Machine-learning estimates, not calculations

## Fd-3m LaPt2(110) on Cmcm ZrGe2(010)
surrogate r2SCAN+rVV10 results
work of separation per unit area: 2.9 J/m²

## film of α-Ga(111) on hexagonal CdSe(0001)A
surrogate r2SCAN+rVV10 results
remark: this method failed a lab check: work of separation
work of separation per unit area: 0.8 J/m²